GaAs (110) on PbBr2 (100) was studied in ML-r2SCAN+rVV10 (remark: this method failed a lab check), where its work of separation equals 0.44 J/m².

Within ML-r²SCAN, neutral V_Sn in Pd2In3Sn (Pn-3m, #224) (Sn-rich) is found to have a defect formation energy of 1.38 eV.

Zn3Ga2CuNiPd2 (C2/m, #12) was studied in ML-GGA-PBEsol, where its energy of formation equals -0.34 eV/atom.

Within ML-r2SCAN+rVV10 with HSE06 band edges, Os(0001) on LiTaO3(11−20) (lithium niobate structure) is found to have an electron barrier of 1.81 eV.

Within ML-r2SCAN with HSE06 band edges, the AlSb (001)/ZrMo2 interface (remark: this method failed a lab check) is found to have an electron barrier of 0.89 eV.

the Zn0.1875Cd0.125Mg0.6875S0.75Se0.25/Ge0.21875Si0.78125 interface on AlAs(001) was studied in ML-HSE06+SOC (remark: this method failed a lab check), where its electron barrier from the first layer into the second equals -0.52 eV.

Within ML-r2SCAN+rVV10, W5Si3 (110) on TaS2 (0001) (remark: this method failed a lab check) is found to have a work of separation of 1.98 J/m².

Within ML-HSE06+SOC, the In0.3125Ga0.6875As0.5625Sb0.4375/Al0.25In0.75P interface on Si0.125Ge0.875(001) (remark: this method failed a lab check) is found to have a hole barrier from the first layer into the second of 1.22 eV.

Within ML-r2SCAN with HSE06 band edges, the InAlP2 (001)/TaGe2 interface (remark: this method failed a lab check) is found to have an electron barrier of 1.12 eV.

Mo(O2)Br4 (P-1, #2) was studied in ML-r2SCAN+rVV10 (remark: without LO-TO splitting), where its top optical phonon equals 923 cm-1.

Within ML-r²SCAN, Sc16AlIn7N8 (P4/mmm, #123) is found to have a plasma frequency of 2.93 eV.

amorphous Si76Ca12Al12 oxynitride with 47% N was studied in ML-r²SCAN (remark: a learned potential made the glass), where its static dielectric constant equals 7.8.

BiAs7O19 (Pc, #7) was studied in ML-r²SCAN, where its shear modulus equals 61 GPa.

Within ML-r2SCAN+rVV10, AlTiSe3 (P21/m, #11) is found to have a shear modulus of 21.7 GPa.

Within ML-HSE, Se38As27S25Ge10 glass (remark: a learned potential made the glass) is found to have an estimated gap without tail states of 2.49 eV.

Within ML-r2SCAN with HSE06's shift, Zr51Ge34Ga15 glass (remark: a learned potential made the glass; this method failed a lab check) is found to have an estimated Tauc gap of 2.66 eV.